Machine-learning estimates, not calculations

Calculations on tetragonal InBi(001) on monoclinic Y$_{2}$Si$_{2}$O$_{7}$(010) with surrogate r²SCAN+rVV10 (remark: this method failed a lab check: work of separation) yield a work per unit area to separate the interface into two free surfaces of 0.51 J m-2.
Calculations on Fd-3m YRh2(110) on R-3m RbLuSe2(10-14) with surrogate r²SCAN+rVV10 (remark: this method failed a lab check: work of separation) yield a work per unit area to separate the interface into two free surfaces of 1.31 J m-2.
Calculations on R-3m HgIn(10-14) on I4/mcm Ir3Si(110) with surrogate r²SCAN+rVV10 yield a work per unit area to separate the interface into two free surfaces of 2.96 J m-2.
Calculations on face-centered cubic Pt(111) on tetragonal AgLaOS(102) with surrogate r²SCAN+rVV10 (remark: this method failed a lab check: work of separation) yield a work per unit area to separate the interface into two free surfaces of 1.7 J m-2.
Calculations on monoclinic Hf$_{2}$Te(001) on rhombohedral Bi(01-15) with surrogate r²SCAN+rVV10 yield a work per unit area to separate the interface into two free surfaces of 0.99 J m-2.
With surrogate r²SCAN+rVV10, we obtain for MgCu2-type ScNi$_{2}$(100) on scheelite ZrGeO$_{4}$(001) (remark: this method failed a lab check: work of separation) a work per unit area to separate the interface into two free surfaces of 2.88 J m-2.
With surrogate r²SCAN+rVV10, we obtain for orthorhombic Nb$_{5}$B$_{6}$(010) on cubic HfPdSn(100) (remark: this method failed a lab check: work of separation) a work per unit area to separate the interface into two free surfaces of 3.34 J m-2.
With surrogate r²SCAN+rVV10, we obtain for P63/mmc Ti2AlC(0001) on Fddd TiGe2(111) a work per unit area to separate the interface into two free surfaces of 3.74 J m-2.
Calculations on cubic C(100) on orthorhombic SiS$_{2}$(010) with surrogate r²SCAN+rVV10 yield a work per unit area to separate the interface into two free surfaces of 1.51 J m-2.
With surrogate r²SCAN+rVV10, we obtain for Im-3m Na(110) on I4/mmm Pt2Si(112) a work per unit area to separate the interface into two free surfaces of 1.95 J m-2.
With surrogate r²SCAN+rVV10, we obtain for Co2Si-type Ni$_{2}$Ge(001) on cubic MnS(100) (remark: this method failed a lab check: work of separation) a work per unit area to separate the interface into two free surfaces of 1.96 J m-2.
With surrogate r²SCAN+rVV10, we obtain for monoclinic Sr$_{2}$Ru$_{3}$O$_{10}$(100) on tetragonal BaO$_{2}$(110) (remark: this method failed a lab check: work of separation) a work per unit area to separate the interface into two free surfaces of 1.01 J m-2.